Cmc21 Y3GaO6(110) on Pm-3m BaZrO3(100) | ML-r2SCAN+rVV10 (remark: this method failed a lab check) | interfacial work of separation 1.8 J/m2
hexagonal RaCeN₂ (radium cerium nitride) in P6₃/mmc, No. 194 | ML-HSE06 hybrid DFT | predicted energy gap 1.4 eV
K in Rh at 550 K | ML-r2SCAN meta-GGA | Gibbs energy of GB segregation -1.7 eV
tetragonal Zr₆Ni₁₇Si₇ (zirconium nickel silicide) in I4mm, No. 107, neutral Ni vacancy defect (v(Ni)), Ni-rich limit | ML-r2SCAN meta-GGA | formation energy E_f 0.7 eV
β-Ga₁.₂₅Al₀.₇₅O₃/β-AlGaO₃ heterojunction, pseudomorphic on β-Al₀.₅In₀.₅GaO₃(2̄01) | an ML model of a dielectric-dependent hybrid + spin-orbit coupling (remark: this method failed a lab check) | CBO (β-AlGaO₃ − β-Al₀.₇₅Ga₁.₂₅O₃) 0.2 eV
rhombohedral Ca₂InTaO₆ (calcium indium tantalum oxide) in R3, No. 146 | ML-HSE06 hybrid DFT | high-frequency dielectric constant ε_∞ 3.9
amorphous Y₂O₃-Al₂O₃ (molar ratio 64:36) | ML-r2SCAN with HSE06's shift (remark: a learned potential made the glass; this method failed a lab check) | predicted Tauc bandgap E_g 5.5 eV
Im-3m K(110) on R-3m Sb2Te2Se(0001) | ML-r2SCAN+rVV10 (remark: this method failed a lab check) | interfacial work of separation 0.7 J/m2
MgSnTeO6 in P42nm, (100) surface, from the bulk band edges | ML-r2SCAN meta-GGA | E_vac − E_VBM 8.7 eV
rhombohedral Y₅Bi₃Te₈ (yttrium bismuth telluride) in R3̄m, No. 166 | ML-r2SCAN meta-GGA | plasma frequency 2.9 eV
triclinic KMoSeTe in P1̄, No. 2 | ML-r2SCAN+rVV10 | shear modulus G 30 GPa
KTaO3/Ba0.5Pb0.5Sn0.25Ti0.75O3 on SrTiO3(001) | an ML model of a dielectric-dependent hybrid + spin-orbit coupling (remark: this method failed a lab check) | VBO (KTaO₃ − Ba₀.₅Pb₀.₅Sn₀.₂₅Ti₀.₇₅O₃) -1.0 eV
rhombohedral Sc-Co-Ni compound Sc₃Co₂Ni₇ in R3̄m, No. 166 | ML-r2SCAN meta-GGA | enthalpy of formation -0.3 eV per atom
amorphous As29Ge27Se33Te11 | ML-r2SCAN+rVV10 (remark: a learned potential made the glass) | Young's modulus E 24 GPa
AlN in F-43m, O on N's site, in the growth that favours it most | ML-r2SCAN with HSE06 band edges (remark: further charges may be stable) | E_form (E_F at midgap) -0.8 eV
monoclinic C₁₂H₁₅N₇O₂ in P2₁/m, No. 11 | ML-r2SCAN meta-GGA | average linear thermal expansion coefficient at room temperature 22 ppm/°C
In0.25Ga0.75As0.75Sb0.25/AlP on GaAs(001) | ML-HSE06 + spin-orbit coupling (remark: this method failed a lab check) | VBO (In₀.₂₅Ga₀.₇₅As₀.₇₅Sb₀.₂₅ − AlP) 1.4 eV
Cd (0001) deposited on anti-CdI2-type Ta₂C (0001) | ML-r2SCAN+rVV10 (remark: this method failed a lab check) | interfacial work of separation 2.9 J/m2
cubic Ta-V-Os compound Ta₂VOs in Fm3̄m, No. 225 | ML-r2SCAN meta-GGA | bulk modulus 251 GPa
monoclinic GeV₂Te₄ in P2₁/c, No. 14, neutral Ge vacancy defect (Va(Ge)), Ge-rich limit | ML-r2SCAN+rVV10 | formation energy E_f 1.2 eV
amorphous Fe86Mg14 oxynitride with 62% N | ML-r2SCAN with HSE06's shift (remark: a learned potential made the glass; this method failed a lab check) | predicted Tauc bandgap E_g 2.8 eV
amorphous Co72Nb20Ti8 oxide | ML-r2SCAN+rVV10 (remark: a learned potential made the glass) | Young's modulus E 100 GPa
orthorhombic Ge₉Se₇S₃ in Pnna, No. 52 | ML-HSE06 hybrid DFT | predicted energy gap 1.3 eV
Ir (100) contact to 1L-antimonene | ML-r2SCAN+rVV10 | unrelaxed work of separation W_sep 2.5 J/m2
Cd₀.₅₆₂₅Zn₀.₄₃₇₅Se/In₀.₃₁₂₅Al₀.₃₇₅Ga₀.₃₁₂₅As₀.₃₁₂₅Sb₀.₆₈₇₅ heterojunction, pseudomorphic on GaSb(001) | ML-HSE06 + spin-orbit coupling (remark: this method failed a lab check) | VBO (Zn₀.₄₃₇₅Cd₀.₅₆₂₅Se − In₀.₃₁₂₅Al₀.₃₇₅Ga₀.₃₁₂₅As₀.₃₁₂₅Sb₀.₆₈₇₅) -1.1 eV
rhombohedral Co₃Te₂ (cobalt telluride) in R32, No. 155, (101̄0) face | ML-r2SCAN meta-GGA | surface energy per unit area 0.5 J/m2
trigonal Ba₇BiRu₁₆O₄₈ (barium bismuth ruthenium oxide) in P31m, No. 157, (0001) face | ML-r2SCAN meta-GGA | surface energy per unit area 0.5 J/m2
rhombohedral NiAg₇Te₈Pd₆ in R3m, No. 160, (112̄0) face | ML-r2SCAN+rVV10 | electron work function 4.9 eV
amorphous SnO₂-Ta₂O₅-Bi₂O₃ (molar ratio 80.2:10.2:9.6) | ML-r2SCAN+rVV10 (remark: a learned potential made the glass) | mass density 7.2 g/cm^3
tetragonal MgAu₂SnS₄ (magnesium gold tin sulfide) in P4̄, No. 81, S vacancy defect (v(S)) | ML-DD-RSH-CAM (remark: further charges may be stable) | (0/−) thermodynamic transition level above the valence band edge 2.5 eV
V3B2 on AlGaN2(0001) | ML-r2SCAN with HSE06 band edges (remark: this method failed a lab check) | electron injection barrier 1.1 eV
NaNb₀.₅Ta₀.₅O₃/AgTaO₃ heterojunction, pseudomorphic on BaZrO₃(001) | an ML model of a dielectric-dependent hybrid + spin-orbit coupling (remark: this method failed a lab check) | VBO (NaTa₀.₅Nb₀.₅O₃ − AgTaO₃) -0.2 eV